Within ML-r2SCAN+rVV10, the Rb₃SbTe₄ (010) surface [Pnma, orthorhombic] is found to have an ionisation energy of 4.11 eV.
Within ML-r2SCAN+U, the Ba₄O₈RhV (010) surface [Cmmm, orthorhombic] is found to have an ionisation energy of 2.22 eV.
Within ML-r²SCAN, the AgAlO₂ (101̄) surface [C2/m, monoclinic] is found to have an ionisation energy of 5.35 eV.
Within ML-r²SCAN, the As₂GeO₈Sr (112̄) surface [C2/m, monoclinic] is found to have an ionisation energy of 7.85 eV.
the CoSe₂Zn (111) surface [I4̄2d, tetragonal] was studied in ML-r²SCAN, where its ionisation energy equals 5.56 eV.
Within ML-r²SCAN, the AsCuInO₅ (101) surface [Pnnm, orthorhombic] is found to have an ionisation energy of 6.44 eV.
Within ML-r²SCAN, the AlGaSe₄Sr (100) surface [I222, orthorhombic] is found to have an ionisation energy of 6.37 eV.
Within ML-r²SCAN, the Al₂₂Mg₇O₄₀ (221̄) surface [Cm, monoclinic] is found to have an ionisation energy of 6.22 eV.